Machine-learning estimates, not calculations

crystal; theory; remark; interfacial work of separation [J/m²]
GeSb2Te4 (0001) deposited on HfSe3 (001); ML-r2SCAN+rVV10; -; 0.3
Al (110) deposited on CoCr2O4 (100); ML-r2SCAN+rVV10; this method failed a lab check: work of separation; 2.7
LaP (100) deposited on Hf2N2S (0001); ML-r2SCAN+rVV10; -; 1
P6/mmm AlB2(10-11) on P-6m2 TaN(10-10); ML-r2SCAN+rVV10; -; 2.1
I41/a CaWO4(112) on P41212 TeO2(110); ML-r2SCAN+rVV10; -; 0.8
YPt2 (110) deposited on CuGaS2 (110); ML-r2SCAN+rVV10; this method failed a lab check: work of separation; 1.8
CaHI (001) deposited on Sb2AsS2 (20-1); ML-r2SCAN+rVV10; -; 0.2
Fm-3m TaN(100) on P63/mmc Zr2N2S(0001); ML-r2SCAN+rVV10; this method failed a lab check: work of separation; 2.4